Surrogate-model predictions

| Formula | Symmetry | Case | Method | Result |
|---|---|---|---|---|
| MoS2 | P63/mmc | mobile interstitial Pt with charge +2, bulk 2H | surrogate r2SCAN | energy barrier for diffusion (excluding formation) 1.19 eV |
| SiC | P63mc | Zr migration by the vacancy mechanism, 4H, on Si's site, paired with a vacancy of Si, charge -2 | estimated r2SCAN | migration barrier 3.54 eV |
| Ga2O3 | C2/m | vacancy-mediated cadmium diffusion, β-phase, on Ga's site, paired with a vacancy of Ga, charge -4 | ML-predicted r2SCAN | migration barrier 2.06 eV |
| HfZrO4 | Pc | Cr atom at an interstitial site [+2], ordered ferroelectric | surrogate r2SCAN | diffusion barrier 2.29 eV |
| ZrSiO4 | - | diffusing Br interstitials, q = +1, zircon-type | ML-estimated r2SCAN | kinetic barrier to long-range diffusion 0.28 eV |
| rutile GeO2 | - | As in interstitial configuration with charge -1 | surrogate r2SCAN | rate-limiting migration barrier 1.11 eV |
| SiGe, ordered as zinc blende (the real alloy is random) | - | Ni atom at an interstitial site with charge +1 | ML-predicted r2SCAN | rate-limiting migration barrier 0.32 eV |
| Al2O3 | - | Nb_i, q = +2, corundum | ML-estimated r2SCAN | rate-limiting migration barrier 3.1 eV |
| Cu | Fm-3m | Bi(Cu) diffusing via V(Cu), fcc | ML-predicted r2SCAN | energy barrier for diffusion (excluding formation) 0.92 eV |
| ZrO2 | P42/nmc | Mg migration by the interstitial mechanism, tetragonal, charge +2 | ML-estimated HSE06 | migration barrier 2.05 eV |
| HfSiO4 | I41/amd | interstitial Pd atoms, q = +1, zircon-type | ML-r2SCAN | migration enthalpy 0.44 eV |
| InGaAs2 | - | mobile interstitial Li in charge state +1, ordered zinc-blende | estimated HSE06 | activation energy for migration 0.44 eV |
| diamond | - | -2 state of C-site Ti with an adjacent C vacancy | ML-estimated r2SCAN | activation energy for migration 8.04 eV |
| BeO | - | vacancy-assisted P on Be sites (with V_Be) [+1], wurtzite | ML-HSE06 | kinetic barrier to long-range diffusion 2.87 eV |
| zinc-blende ZnS | - | Zn-site Si with an adjacent Zn vacancy in charge state 0 | ML-predicted r2SCAN | migration barrier 2.06 eV |
| zinc-blende BAs | - | interstitial Au atoms carrying total charge +1 | ML-predicted r2SCAN | migration barrier 1.01 eV |
| ZnTe | F-43m | diffusing As interstitials [-1], zinc-blende | surrogate r2SCAN | migration barrier 0.6 eV |
| cubic BN | - | Na substituting B and migrating via a B vacancy [-5] | ML-predicted HSE06 | hopping barrier for long-range diffusion 3.36 eV |
| zinc-blende GaAs | - | Si on As moving with a neighbouring V_As carrying total charge 0 | estimated HSE06 | diffusion barrier 2.66 eV |
| Ge | Fd-3m | Y migration by the interstitial mechanism, diamond-cubic, charge +3 | ML-estimated r2SCAN | diffusion barrier 1.34 eV |
| HfO2 | Pca21 | mobile interstitial Re [+2], polar orthorhombic | ML-estimated HSE06 | hopping barrier for long-range diffusion 3.05 eV |
| Si | - | Lu_Si bound to a nearest-neighbour Si vacancy in charge state -1, diamond-cubic | ML-predicted r2SCAN | energy barrier for diffusion (excluding formation) 2.47 eV |
| ZnSe | - | mobile interstitial P with charge -1, zinc-blende | ML-r2SCAN | diffusion barrier 0.83 eV |
| SiO2 | - | N(i), q = +3, α-quartz | ML-estimated r2SCAN | activation energy for migration 1.22 eV |